compound, symmetry, theory, result
yttrium scandium telluride (Y5Sc2Te), "I4/mcm, no. 140", ML-r²SCAN, ρ0λ product 37.0 ×10⁻¹⁶ Ω m²
BaB2Sn2S6, P-1, ML-r2SCAN+rVV10, predicted V(dE_g/dV) 3.72 eV
TaNiRhZn intermetallic, "I-4m2, no. 119", ML-r²SCAN, cohesive energy with SOC 5.15 eV/atom
Y6Ag5Pt, Immm, ML-r²SCAN, R at λ = 633 nm 52.3 %